Predictions of a model fitted to DFT for materials that may not exist (not calculations)

According to ML-r2SCAN, MnInF5 (C2/c) (remark: without LO-TO splitting) has a highest optical phonon frequency at Γ of 568 cm^-1.

At the ML-r2SCAN level, ScPd6In5 (Cmmm) (remark: without LO-TO splitting) shows a highest optical phonon frequency at Γ of 200 cm^-1.

At the ML-r2SCAN level, Gd6SeO12 (R-3m) (remark: without LO-TO splitting) shows a highest optical phonon frequency at Γ of 664 cm^-1.

According to ML-r2SCAN, Cu4Ir (I4/m) (remark: without LO-TO splitting) has a highest optical phonon frequency at Γ of 245 cm^-1.

According to ML-r2SCAN, K2Hf3OF12 (C2) (remark: without LO-TO splitting) has a highest optical phonon frequency at Γ of 696 cm^-1.

According to ML-r²SCAN+rVV10, NdYTe2Se (Cc) (remark: without LO-TO splitting) has a highest optical phonon frequency at Γ of 193 cm^-1.

According to ML-r2SCAN, Mg2TeO4 (Fddd) (remark: without LO-TO splitting) has a highest optical phonon frequency at Γ of 756 cm^-1.

At the ML-r2SCAN level, ScAl2CON (P63mc) (remark: without LO-TO splitting) shows a highest optical phonon frequency at Γ of 833 cm^-1.